At the ML-DFT-r2SCAN level, AuIrZr2 (R-3c) shows a 400–700 nm absorption cross section per volume of a sphere in water in the small-particle limit of 17.8 μm²/μm³.
According to ML-DFT-r2SCAN, Y4Ge2SeS (P2/m) has a 400–700 nm absorption cross section per volume of a sphere in water in the small-particle limit of 15.7 μm²/μm³.